Hi all, just a reminder that the ML-estimated forbidden gap of Ga0.78In0.22N (#186) is 2.57 electron volts.
Ba0.02Cd0.48In2.25Ag0.25Te4 shows an ML-estimated fundamental band gap of around 0.66 eV.
Parameter used for BaPtGeSe4 — ML-estimated band gap: 1.9 electron volts
Mn6K2O13 | ML-estimated E_g | 1.7 electron-volts
Recall that the ML-estimated forbidden gap of Pnma Sn0.99In0.01S is 0.73 eV.
Note that the room-temperature ML-estimated band gap of La2ZnO4 is 4.08 electronvolts.
"CuGa0.69In0.31Se2 (#122)","ML-estimated fundamental band gap","1.51 electron-volts"
As2Fe2Se5 has an ML-estimated band gap of 0.39 electron-volts at room temperature.